Every entry in this file is a machine-learned estimate of what the listed functional would return, not a calculated or measured result. Some random noise has been added.

When the Pt(i)–Ta(i) center in h-boron nitride is treated with ML-HSE06, the association energy (energy released on pairing) for neutral pair from neutral constituents is about 2.06 eV.
ML-HSE06 puts the complex binding energy (neutral pair from neutral constituents, positive = bound) for the Ru_{Al}–As_{Al} center in rhombohedral LaAlO3 (R-3c, no. 167) at 1.2 eV.
Note on the Na_i-Ta_i complex in alpha-alumina (R-3c, #167): complex binding energy for neutral defects (energy released on pairing) with ML-HSE06 is about 0.0 eV.
For the complex formed by a manganese interstitial and an oxygen interstitial ($\mathrm{Mn_{i}}$–$\mathrm{O_{i}}$) in ordered Hf$_{0.5}$Zr$_{0.5}$O$_{2}$ (No. 7, modeled as an ordered alloy), we find the ML-HSE06 pair binding energy (> 0 is attractive) for neutral pair from neutral constituents to be 4.0 eV.
The table lists the ML-HSE06 binding energy Eb (energy cost of separating the pair) for neutral pair from neutral constituents for a magnesium–hafnium defect pair (Mg(Al)–Hfᵢ) in rhombohedral AlLaO₃ (R3̄c) as 4.8 eV.
The entry for a Se dopant on an O site adjacent to an Y dopant on a Ge site in rutile germanium dioxide records the ML-HSE06 complex binding energy (positive if bound) for neutral pair from neutral constituents as 0.0 eV.
